Rough figures, taken from calculations and perturbed at random

Q: What does approximate HSE06 give for a pair made of carbon replacing oxygen and strontium replacing hafnium in monoclinic hafnium oxide (P21/c, #14)?
A: The Eb (C_O²⁻ + Sr_Hf²⁻ → (C_O–Sr_Hf)⁴⁻, > 0 is attractive) is -1.47 eV.